crystal; symmetry; functional; mh* [m_e]
RbAgCl₂; Cmcm; ML-r2SCAN+rVV10; 1.60
KYGe₂O₆; C2/c; ML-r²SCAN; 4.7
CdZnS₂; Cm; ML-r2SCAN+rVV10; 0.82
RbLaCdS3; Cmcm; ML-r2SCAN+rVV10; 1.95
Ca₃O₅F; P1̄; ML-r2SCAN+U; 5.4
potassium hexachloromanganate(II); R3̄c; ML-r2SCAN+U+rVV10; 12.7
CaTiTa(VO₄)₃; R3c; ML-r2SCAN+U; 4.9
Fr₄AuHCl₂; P2/m; ML-r2SCAN+rVV10; 3.16
Mg₂H₃Cl; R3̄m; ML-r²SCAN; 1.03
C₁₃H₁₉N₃S₂; P1̄; ML-r2SCAN+rVV10; 8.2
Cs₄Rb₅Mn₃NiBr₁₈; Immm; ML-r2SCAN+U+rVV10; 3.5
Na₁₀Zr₂U₃Hg₅Se₂₀; C2/c; ML-r2SCAN+rVV10; 8.8
CoGeTeO₆; P312; ML-r²SCAN; 9.6
bismuth orthoborate; Pnma; ML-r2SCAN+rVV10; 1.58
BaGe(AsO4)2; C2/m; ML-r²SCAN; 2.35
BaRa₃MnSn₃O₁₂; Cm; ML-r2SCAN+U; 2.41
Mg₄(BH₄)(BO₃)₂F; P2₁/c; ML-r2SCAN+rVV10; 6.8
AgBiPdS3; P212121; ML-r²SCAN; 1.39
TeScPaO6; P312; ML-r²SCAN; 1.24
MoSb₄O₁₂; I4/mmm; ML-r2SCAN+U; 5.7
Ba₆N₃IF₂; P3̄m1; ML-r2SCAN+rVV10; 2.68
C₁₉H₁₄F₃OP; P1̄; ML-r2SCAN+rVV10; 10.8
Cs2Li4Cu2I5Br3; P-1; ML-r2SCAN+rVV10; 4.6
BaFe₂F₆; C2/m; ML-r2SCAN+U; 30.9